Machine-learning estimates, not calculations

ML-predicted r2SCAN+rVV10 predicts that the Rb<sub>2</sub>Te(110)/TiS<sub>3</sub>(10-1) interface has a work of separation per unit area of 0.37 J/m².

ML-predicted r2SCAN+rVV10 gives the Nb<sub>2</sub>Se<sub>3</sub>(10-1)/Pd<sub>2</sub>Ge(10-10) interface a work of separation per unit area of 1.15 J/m².

ML-predicted r2SCAN+rVV10 predicts that the SnO<sub>2</sub>(100)/RbCl(110) interface has a work of separation per unit area of 0.78 J/m².

ML-predicted r2SCAN+rVV10 gives the Mo<sub>3</sub>Ga(111)/hexagonal CdS(10-10) interface (remark: this method failed a lab check: work of separation) a work of separation per unit area of 2.06 J/m².

ML-predicted r2SCAN+rVV10 gives the Cu(100)/ZnSiN<sub>2</sub>(010) interface (remark: this method failed a lab check: work of separation) a work of separation per unit area of 2 J/m².

ML-predicted r2SCAN+rVV10 gives the α-W(100)/Cu<sub>2</sub>CdGeTe<sub>4</sub>(001) interface (remark: this method failed a lab check: work of separation) a work of separation per unit area of 2.86 J/m².

ML-predicted r2SCAN+rVV10 predicts that the VB<sub>2</sub>(10-12)/RbTbS<sub>2</sub>(10-14) interface (remark: this method failed a lab check: work of separation) has a work of separation per unit area of 1.52 J/m².

ML-predicted r2SCAN+rVV10 gives the TiGe<sub>2</sub>(001)/NbAs(001) interface a work of separation per unit area of 4.07 J/m².

ML-predicted r2SCAN+rVV10 predicts that the PrCd(110)/Ga(001) interface has a work of separation per unit area of 2.02 J/m².

ML-predicted r2SCAN+rVV10 gives Pm-3m Ba3SnO(100) on Pm-3m LaAlO3(110) (remark: this method failed a lab check: work of separation) a work of separation per unit area of 1.2 J/m².

ML-predicted r2SCAN+rVV10 gives Fm-3m Ag(100) on Pnma Ca2Si(001) (remark: this method failed a lab check: work of separation) a work of separation per unit area of 1.5 J/m².

ML-predicted r2SCAN+rVV10 predicts that the PrPt<sub>2</sub>(111)/NbP(001) interface has a work of separation per unit area of 3.48 J/m².

ML-predicted r2SCAN+rVV10 gives the Co<sub>2</sub>AlSi<sub>2</sub>(0001)/SnS(100) interface (remark: this method failed a lab check: work of separation) a work of separation per unit area of 0.59 J/m².

ML-predicted r2SCAN+rVV10 predicts that the BaPd(010)/PbS(110) interface (remark: this method failed a lab check: work of separation) has a work of separation per unit area of 1.01 J/m².

ML-predicted r2SCAN+rVV10 predicts that the LiPb(11-20)/Re(10-11) interface has a work of separation per unit area of 2.45 J/m².

ML-predicted r2SCAN+rVV10 gives Ni(111) in contact with KCl(001) (rock salt structure) (remark: this method failed a lab check: a work of adhesion's change between two substrates) an interface separation energy of 0.45 J/m².

ML-predicted r2SCAN+rVV10 gives Fm-3m CaO(100) on Pna21 CdP2(100) a work of separation per unit area of 0.56 J/m².

ML-predicted r2SCAN+rVV10 predicts that the NiSi(001)/SrZn<sub>2</sub>P<sub>2</sub>(10-11) interface (remark: this method failed a lab check: work of separation) has a work of separation per unit area of 1.45 J/m².

ML-predicted r2SCAN+rVV10 gives the NiS(11-20)/AlP(110) interface (remark: this method failed a lab check: work of separation) a work of separation per unit area of 1.61 J/m².

ML-predicted r2SCAN+rVV10 gives the AgScO<sub>2</sub>(01-12)/In<sub>2</sub>Ge<sub>2</sub>O<sub>7</sub>(010) interface a work of separation per unit area of 1.35 J/m².

ML-predicted r2SCAN+rVV10 predicts that the Ti<sub>5</sub>Al<sub>2</sub>C<sub>3</sub>(0001)/Ru(0001) interface has a work of separation per unit area of 5.45 J/m².

ML-predicted r2SCAN+rVV10 predicts that the Sn(110)/LaOCl(001) interface (remark: this method failed a lab check: work of separation) has a work of separation per unit area of 0.35 J/m².

ML-predicted r2SCAN+rVV10 gives the CaSb<sub>2</sub>O<sub>6</sub>(11-20)/Ca<sub>2</sub>Ge(100) interface a work of separation per unit area of 2.14 J/m².

ML-predicted r2SCAN+rVV10 gives Al(111) in contact with TaSi<sub>2</sub>(10−11) (C40 structure) (remark: this method has passed no lab check, and failed one on pairs that react) an interface separation energy of 2.55 J/m².

ML-predicted r2SCAN+rVV10 gives the MoP(0001)/Cu<sub>2</sub>CdSnS<sub>4</sub>(001) interface (remark: this method failed a lab check: work of separation) a work of separation per unit area of 3.27 J/m².

ML-predicted r2SCAN+rVV10 gives the FeP<sub>2</sub>(010)/BeSiN<sub>2</sub>(010) interface a work of separation per unit area of 2.37 J/m².

ML-predicted r2SCAN+rVV10 gives the Ir(111)/Pt<sub>2</sub>Ge<sub>3</sub>(100) interface a work of separation per unit area of 3.61 J/m².

ML-predicted r2SCAN+rVV10 gives the SrN<sub>2</sub>O<sub>6</sub>(110)/BaB<sub>2</sub>Se<sub>6</sub>(001) interface a work of separation per unit area of 0.3 J/m².

ML-predicted r2SCAN+rVV10 predicts that the cubic GaN(100)/AgLaOS(001) interface has a work of separation per unit area of 2.32 J/m².

ML-predicted r2SCAN+rVV10 predicts that the Ce<sub>2</sub>N<sub>2</sub>Se(01-11)/As<sub>2</sub>Te<sub>3</sub>(001) interface has a work of separation per unit area of 0.66 J/m².

ML-predicted r2SCAN+rVV10 predicts that the Pd(111)/CoPt(100) interface has a work of separation per unit area of 3.77 J/m².

ML-predicted r2SCAN+rVV10 predicts that Immm Nb3B4(001) on I41/amd Zr9S2(001) has a work of separation per unit area of 4.2 J/m².